At the ML-RPBE level, the (011̄2) FeGaMn₃Se₈ surface (R3m) shows an energy of oxygen adsorption with the revised Perdew–Burke–Ernzerhof (RPBE) functional of 1.39 eV.
At the ML model of the study of adsorption in HSE06 (starting from r2SCAN's structures) level, the (112) Y₄S surface (P4̄2₁c) shows a hybrid-DFT (HSE06) adsorption energy for *S of -3.88 eV.
At the ML-RPBE level, the (010) Tl₃SiN₂ surface (Cmcm) shows an energy of nitrogen adsorption with the revised Perdew–Burke–Ernzerhof (RPBE) functional of 2.13 eV.
At the ML-r2SCAN level, the (110) AuW₅Mn₂ surface (I4/mmm) shows a r²SCAN adsorption energy of H of -0.90 eV.
At the ML model of the study of adsorption in HSE06 (starting from r2SCAN's structures) level, the (121) Pt₄V₃Ge₄ surface (Immm) shows a ΔE_ads(OH) at the HSE06 level of -0.79 eV.
According to ML-RPBE, the (110) KSi₂As₃ surface (C2/c) has an energy of nitrogen adsorption with the revised Perdew–Burke–Ernzerhof (RPBE) functional of 0.47 eV.
According to an ML model of the study of adsorption in HSE06 (starting from r2SCAN+rVV10's structures), the (10-10) surface of LaZnAl11O19 (P63mc) has a ΔE_ads(CO) at the HSE06 level of -0.87 eV.
According to ML-RPBE, the (111) As₂ZnPd surface (P4/mmm) has a *CO adsorption energy ΔE from RPBE of -0.31 eV.
At the ML-RPBE level, the (001) rubidium selenate surface (Pnma) shows an energy of nitrogen adsorption with the revised Perdew–Burke–Ernzerhof (RPBE) functional of 3.16 eV.
At the ML-r2SCAN level, the (120) surface of Li11P3 (Amm2) shows a r²SCAN adsorption energy of H of -0.44 eV.
At the ML-RPBE level, the (201) surface of Fe3Ag6Zn (P4/mbm) shows a *CO adsorption energy ΔE from RPBE of -0.98 eV.
At the ML model of the study of adsorption in HSE06 (starting from r2SCAN's structures) level, the (111) fcc cobalt surface shows a ΔE_ads(CO) at the HSE06 level of -1.60 eV.
At the ML model of the study of adsorption in HSE06 (starting from r2SCAN's structures) level, the (100) surface of NbVO4 (I41md) shows a hybrid-DFT (HSE06) adsorption energy for *H of 0.00 eV.
At the ML model of the study of adsorption in HSE06 (starting from r2SCAN's structures) level, the (110) surface of SrSc12Mn6Ge8 (P4mm) shows a hybrid-DFT (HSE06) adsorption energy for *H of -1.15 eV.
At the ML model of the study of adsorption in HSE06 (starting from r2SCAN's structures) level, the (103) surface of BaCa2Zn (Immm) shows a ΔE_ads(OH) at the HSE06 level of -2.18 eV.
According to ML-RPBE, the (101̄4) ZrNbC₂ surface (R3̄m) has an energy of nitrogen adsorption with the revised Perdew–Burke–Ernzerhof (RPBE) functional of 0.19 eV.